Machine-learning estimates, not calculations

* Ti8Se3(20-1) (C2/m)/V3B4(001) (Immm) interface: ML-predicted r²SCAN+rVV10 W_sep 4.97 J/m²
* Ir3Ge7(100) (Im-3m)/TaN(10-10) (P-6m2) interface: ML-predicted r²SCAN+rVV10 W_sep 1.8 J/m²
* Co2FeAl(111) (Fm-3m)/LaB6(111) (Pm-3m) interface: ML-predicted r²SCAN+rVV10 W_sep 2.7 J/m²
* Hf5Ge3(10-10) (P63/mcm)/YSe(100) (Fm-3m) interface: ML-predicted r²SCAN+rVV10 W_sep 1.99 J/m²
* TbHg(100) (Pm-3m)/Ti6O(0001) (P-31c) interface: ML-predicted r²SCAN+rVV10 W_sep 3.25 J/m²
* BaGeF6(11-20) (R-3m)/SrMg2Bi2(10-11) (P-3m1) interface: ML-predicted r²SCAN+rVV10 W_sep 0.45 J/m²
* Rb2O(111) (Fm-3m)/CdS(110) (F-43m) interface: ML-predicted r²SCAN+rVV10 W_sep 0.38 J/m²
* Pb(100) (Fm-3m)/BeS(110) (F-43m) interface: ML-predicted r²SCAN+rVV10 (remark: this method failed a lab check: work of separation) W_sep 0.36 J/m²
* CoSi(100) (P213)/CaMg2N2(10-11) (P-3m1) interface: ML-predicted r²SCAN+rVV10 (remark: this method failed a lab check: work of separation) W_sep 1.38 J/m²
* RbN3(001) (I4/mcm)/RuSb2(010) (Pnnm) interface: ML-predicted r²SCAN+rVV10 W_sep 0.67 J/m²
* Mo2C(101) (Pbcn)/MnBi(10-10) (P63/mmc) interface: ML-predicted r²SCAN+rVV10 W_sep 2.56 J/m²
* BaNiO3(10-10) (P63/mmc)/MgB9N(0001) (R-3m) interface: ML-predicted r²SCAN+rVV10 W_sep 1.83 J/m²
* DyH2(111) (Fm-3m)/CdF2(111) (Fm-3m) interface: ML-predicted r²SCAN+rVV10 (remark: this method failed a lab check: work of separation) W_sep 2.16 J/m²
* Nb3Sn(110) (Pm-3n)/TiIr3(110) (Pm-3m) interface: ML-predicted r²SCAN+rVV10 W_sep 6.12 J/m²
* LaPb3(110) (Pm-3m)/CoAl(110) (Pm-3m) interface: ML-predicted r²SCAN+rVV10 W_sep 2.02 J/m²
* TaP(103) (I41md)/SiTe2(10-10) (P-3m1) interface: ML-predicted r²SCAN+rVV10 W_sep 1.06 J/m²